Estimates from a network trained on simulations for real and hypothetical materials (not first-principles results)

| Crystal | Space group | System | Theory | Remark | IP [eV] |
|---|---|---|---|---|---|
| SrLa2Ta2N6 | I4/mmm | (103) facet, from the bulk band edges | ML-HSE06 | - | 3.4 |
| SrZnAs2O7 | P2_1/c | (011) facet, from the bulk band edges | ML-r2SCAN | - | 7.3 |
| C7H4O3Pb | P2_1/c | (10-2) facet, from the bulk band edges | ML-HSE06 | - | 6.3 |
| Mg2HgO4 | I41/amd | (001) surface, from the bulk band edges | ML-HSE06 | - | 6.6 |
| Cd2ZnTe3 | Imm2 | (100) surface, from the bulk band edges | ML-r2SCAN | - | 5.4 |
| samarium oxymolybdate | I4_1/acd | (101) facet, from the bulk band edges | ML-r2SCAN | 4f levels left out | 6.5 |
| SnV2Br6 | P-31c | (10-12) surface, from the bulk band edges | ML-HSE06 | - | 5.9 |
| Cu3SnP7 | P2_1/m | (101) facet, from the bulk band edges | ML-HSE06 | - | 5.2 |
| Ca2MgGe2OS6 | P-42_1m | (201) facet, from the bulk band edges | ML-r2SCAN | - | 6.6 |
| ordered Mg0.5Cd0.5As2 | P222_1 | (100) facet, from the bulk band edges | ML-HSE06 | - | 5.1 |
| Ti5Ag4Sb3C3O21 | Cm | (010) facet, from the bulk band edges | ML-HSE06 | - | 5.9 |
| stannic oxide | P4_2/mnm | (101) facet, from the bulk band edges | ML-HSE06 | - | 8.6 |